According to ML-HSE06 + SOC, the In0.8125Ga0.1875P/InAs0.875Sb0.125 heterojunction, coherently strained to (110)-oriented InP (remark: this method failed a lab check) has a valence band discontinuity ΔEv (positive if higher in In0.8125Ga0.1875P) of -0.78 eV.